| compound | symmetry | functional | resistivity ρ at 300 K [μΩ·cm] |
|---|---|---|---|
| BaSi6 | Cmcm | ML-r²SCAN | 29.5 |
| Sr3Ta4Y12 | Im-3 | ML-PBEsol with spin–orbit coupling | 184 |
| Li7Tc3Ni7B7N8 | Imma | ML-r²SCAN | 35.4 |
| AlPt3O6 | Cm | ML-GGA-PBEsol | 28.7 |